ML-DFT-r2SCAN predicts that Be₂GeSnN₄ [#26] has a mean κ_lat at room temperature with no phonon–isotope scattering (r2SCAN phonon BTE) of 31 W/m·K. ML-DFT-r2SCAN predicts that Mn and Cu on each other's sites in Mn2Cu [I4/mmm] (charge: 0) has a total energy change on exchanging the positions of two nearby atoms of 0.7 eV. ML-DFT-r2SCAN predicts that Al₁₄Co₄₉Ti₁₉Zr₁₈ metallic glass (remark: a learned potential made the glass; the modulus is about 15% above a fully relaxed glass's) has an E-modulus of 122 GPa. ML-r2SCAN+rVV10 with HSE06 band edges predicts that Fm-3m ScN(100) on P63mc BeO(11-20) has a valence-band edge of ScN above that of BeO of 3.4 eV. ML-r2SCAN+rVV10 predicts that the (101) Ba₂SiTe₄ surface [#62] (from the bulk band edges) has a valence band maximum below the vacuum level of 4.7 eV. ML-r2SCAN+rVV10 predicts that the interface between Al₃Sc(111) and β-NaFeO2-type LiGaO₂(010) (remark: this method failed a lab check) has an ideal work of separation of 1.7 J m-2. ML-DFT-r2SCAN predicts that the Ru₂B₃/BeTe(110) interface has a specific interfacial energy of 1.4 J m-2. ML-DFT-r2SCAN gives ScAu₆Ni [#123] a bulk modulus B0 of 147 GPa. ML-r2SCAN with HSE06 band edges gives VGe2 on ZnO(000-1) (remark: this method failed a lab check) an electron Schottky barrier of 0.1 eV. ML-r2SCAN+rVV10 with HSE06 band edges gives Fm-3m YSe(100) on C2/m Al2O3(100) (remark: this method failed a lab check) an electron Schottky barrier of 1.1 eV. ML-r2SCAN+rVV10 predicts that the (110) K₂Na₂TeS surface [#99] has a valence band maximum below the vacuum level of 3.6 eV. ML-DFT-r2SCAN gives LiCa₂ReN₄ [#11] (at 300 kelvin) an isotope-pure lattice thermal conductivity (LTC) of 5 W/m·K.